Estimated by a model fitted to DFT

Formula & Space group & Case & Functional & Remark & Result \\
\hline
polar orthorhombic HfO2 & - & interstitial K next to interstitial O & estimated HSE06 & shallow levels aren't counted & +2/+1 charge-state transition energy above the VBM 0.59 eV \\
bulk hexagonal BN & - & antimony substituting for boron beside a beryllium atom occupying a boron site & ML-estimated HSE06 & shallow levels aren't counted & transition level above valence band (+1/0) 3.2 eV \\
SiC & F-43m & Nb hopping via vacancies, 3C, on C's site, paired with a vacancy of C, charge 0 & ML-estimated HSE06 & - & hopping barrier for long-range diffusion 5.32 eV \\